At the ML-r²SCAN+rVV10 level, BrPbSb (P2_1/m) shows a ρ of 6.68 g cm⁻³.
At the ML-r²SCAN level, As4FePd (P2/m) shows a spin polarisation P(E_F) of 13 %.
At the ML-r²SCAN+rVV10 level, a-TiBiNbOx (Ti:Bi:Nb = 74:15:11) (remark: a learned potential made the glass) shows an avg. bond length of 2.021 Å.
At the ML-r²SCAN+rVV10 with HSE06 band edges level, a Pm-3m LaMg(110) contact on Pnnm FeAs2(010) (remark: this method failed a lab check) shows a p-type SBH of 0.91 eV.
According to ML-r²SCAN, Bi4NaW18Zr4 (P4/mmm) has a volume per atom of 19.9 Å³ per atom.
According to ML-r²SCAN, Na2TiP2 (Ibam) has a net magnetic moment μ of 0.000 Bohr magnetons per atom.
At the ML-r²SCAN level, AuBaSi3 (I4mm) shows a reflectance at 633 nm of 51.7 %.
At the ML-r²SCAN with HSE06's shift level, a-Si-Ca-O-N (cation ratio Si:Ca = 56:44, N/(N+O) = 0.07) (remark: a learned potential made the glass; this method failed a lab check) shows a real part of the refractive index at 633 nm of 1.658.
At the ML-r²SCAN level, Ca5Mg3 (I4/mcm) shows a √⟨v_F²⟩ of 4.16 ×10⁵ m/s.
According to ML-r²SCAN+U, AsAu16Cr8O48Pt7 (Pmmm) has a transport spin polarization of 35 %.
According to ML-r²SCAN and HSE06, Cl2F12Pb7 (P-6) has an infrared intensity I_IR of the strongest IR-active phonon of 1400 km/mol.
According to ML-r²SCAN with HSE06 band edges, Y_Sr in double perovskite CaMoO6Sr2 (in the growth that favours it most) (remark: further charges may be stable) has a formation energy at the VBM for charge state 0 of 0.33 eV.
According to ML-r²SCAN, Au7Bi2Ge2Mg (I4/mmm) has a minimum plasma frequency of 3.93 eV.
According to ML-r²SCAN, AgFe2Si (Fm-3m) has a lateral contraction ratio ν of 0.365.
According to ML-r²SCAN, LaAu2 (Imma) has a 44 component of the elastic stiffness tensor in Voigt notation of 18.4 GPa.
According to ML-r²SCAN, LaCuGe3 (I4mm) has a maximum integrated spin magnetization within an atomic sphere of 0.30 μ_B.
At the ML-r²SCAN+rVV10 level, a Pnma Sb2S3(100)/C2/c LuNbO4(010) stack shows an interfacial dipole of -0.28 eV.
According to ML-r²SCAN+rVV10, Ba3GeO (Pm-3m) has an imaginary dielectric function ε_2(633 nm) of 11.3.
At the ML-r²SCAN level, Li2MnO6Tl (R3) shows an absolute value of the hydrostatic piezoelectric charge coefficient of 3.64 pC/N.
At the ML-r²SCAN level, CoFe3Nb2 (R-3m) shows a 33 component of the elastic stiffness tensor in Voigt notation of 324 GPa.
According to ML-HSE06, Sn_Ga in CaF5Ga (C2/c) (remark: further charges may be stable) has a donor ionization energy (0/+1) of 2.42 eV.
At the ML-r²SCAN level, SrZn2Al2 (I4/mmm) shows an interband ε_2 at 1.25 eV of 15.0.
At the ML-r²SCAN+U level, BaCa3Mn2O8 (P4mm) shows a κ_ph,min of 1.64 W/m·K.
At the ML-r²SCAN+U+rVV10 level, Cl12Cs4LiMo2Rb (Fd-3) shows an energy separation to the next valence band of the same spin of 0.006 eV.
At the ML-r²SCAN level, Si3SmTe (I4mm) shows a 13 component of the elastic stiffness tensor in Voigt notation of 51 GPa.
At the ML-r²SCAN level, Ag3CaIn2 (Cmcm) shows a real relative permittivity (n² − k²) at 633 nm of -12.1.
At the ML-r²SCAN+rVV10 level, P63/mmc BaNiO3(11-20) on I4/mmm Ca4Sb2O(001) shows an interfacial dipole of 0.23 eV.
At the ML-r²SCAN level, Cr8Nb4Ru3Ta12 (Fm-3m) shows a reflectance at 633 nm of 60.2 %.
At the ML-r²SCAN level, P5RhAu4 (P4/mmm) shows a bandgap calculated with spin–orbit coupling (SOC) of 0.00 eV.
According to ML-r²SCAN, GeHf3O8 (I-42m) has an effective hole mass parallel to the ab plane of 2.33 m0.
According to ML-r²SCAN+U, CuNi2IrO6 (P1) has an estimated a_V (lowest direct gap) of 1.38 eV.
According to ML-r²SCAN, AgHo2S (Cmcm) has an interband ε_2 at 5 eV of 5.15.